A fitted model's guesses

[ML-DFT-r2SCAN] Na3PaTe4 (Cmmm): effective mass of electrons = 10.4 mₑ
[ML-DFT-r2SCAN] Y2TaIr4Ga3 (P-4m2): plasma frequency = 2.98 eV
[ML-DFT-r2SCAN] Sr2LaSb3O11 (R3m): predicted band-gap energy = 2.36 eV
[ML-r²SCAN with HSE06 band edges] Y5Si3 on 4H-SiC(000-1) (remark: this method failed a lab check): Schottky barrier to the conduction band = 2.01 eV
[ML-r²SCAN+rVV10] Mo2C(111)–TiAl(101) interface (remark: this method failed a lab check): work of interfacial separation per unit area = 3.76 J/m2
[ML-r²SCAN+rVV10 with HSE06 band edges] P-4m2 Ga2AsP(100) [zincblende (110)] on R-3m AgInO2(01-12): valence band offset ΔEv (positive if lower in AgInO2) = 1.29 eV
[ML-DFT-r2SCAN] InSb (P63mc), (11-20) surface: electron work function = 4.38 eV
[ML-r²SCAN+rVV10 with HSE06 band edges] Pd(111) on Sr-ended SrHfO3(010) (orthorhombic perovskite structure): Schottky barrier to the conduction band = 3.20 eV
[ML-DFT-r2SCAN] Ag4InGa2 (Cmmm), (100) surface: γ_surf = 0.73 J/m2
[ML-DFT-r2SCAN] Ba5CdO6 (C2/m), (10-1) surface, from the bulk band edges: ionisation energy = 3.37 eV
[ML-DFT-r2SCAN] Cs3ZrBiSb (Pccm): shear modulus G = 5.6 GPa
[ML-DFT-PBEsol] ThSi5 (Immm): shear modulus G = 60 GPa
[ML-DFT-r2SCAN] Zr2Sc6Fe3H16 (Pmm2), (001) surface: electron work function = 3.23 eV
[ML-r²SCAN+U] MnW3(PO4)6 (R3): mh* = 14.3 mₑ
[ML-r²SCAN+rVV10 with HSE06 band edges] hexagonal BN(0001)/Y3Al5O12(110) interface: valence band offset ΔEv (positive if lower in Y3Al5O12) = 0.39 eV
[ML-DFT-r2SCAN] a-Se-S-Ta (41 at.% S and 17 at.% Ta, balance Se) (remark: a learned potential made the glass): static relative permittivity = 10.3
[ML-DFT-r2SCAN] amorphous Sn0.29Ge0.28Te0.43 (remark: a learned potential made the glass): static relative permittivity = 39.9
[ML-DFT-r2SCAN] Fe2NiO4 (Fddd), (111) surface, from the bulk band edges: ionisation energy = 5.04 eV
[ML-r²SCAN+rVV10] Pd2AlSe3 bilayer (remark: this method failed a lab check): separation work = 0.427 J/m2
[ML-DFT-r2SCAN] Ti8O2N3 (R-3m), neutral N vacancy, at the N-rich extreme: formation energy = 3.75 eV
[ML-r²SCAN+rVV10] AlF3(01-12)/PdTe(10-10) interface (remark: this method failed a lab check): interface separation energy = 0.32 J/m2
[ML-r²SCAN with HSE06's shift] amorphous Hf0.62Zr0.22Ti0.16O2 (remark: a learned potential made the glass; this method failed a lab check): predicted optical gap E_opt from Tauc extrapolation = 4.38 eV
[ML-r²SCAN+rVV10] Zr3Al3C5(0001)/LaCd(100) interface (remark: this method failed a lab check): interface separation energy = 2.23 J/m2
[ML-DFT-r2SCAN] La9Y3Hf8Mo4 (R3), (0001) surface: meta-GGA (r2SCAN) adsorption energy for *H = -0.92 eV
[ML-r²SCAN+U] Ca2MnAl2Si3S12(SH) (P2_1/m), (011) surface, from the bulk band edges: ionisation energy = 6.23 eV
[ML-r²SCAN+rVV10 with HSE06 band edges] cubic TaN(100)/Ba3As2O8(01-12) interface (remark: this method failed a lab check): Schottky barrier to the conduction band = 1.05 eV
[ML-DFT-r2SCAN] amorphous Sn0.82Ga0.18O1.91 (remark: a learned potential made the glass): static relative permittivity = 14.2
[ML-DFT-HSE06] amorphous Sb54Se46 (remark: a learned potential made the glass): predicted Eg (without band tails) = 1.45 eV
[ML-DFT-r2SCAN] KMgPd3Nb4 (P3m1): shear modulus G = 21.7 GPa
[ML-DFT-r2SCAN] BaAc2IrO6(O2) (R32), at 300 K: lattice thermal conductivity without isotope scattering = 2.71 W m-1 K-1
[ML-DFT-HSE06] Ga5Sb3Te3 (Pmm2): predicted band-gap energy = 0.70 eV
[ML-r²SCAN, quasi-harmonic to first order] Ga2AuP (P3_121): αV/3 at room temperature (r2SCAN) = 13.0 ×10⁻⁶ K⁻¹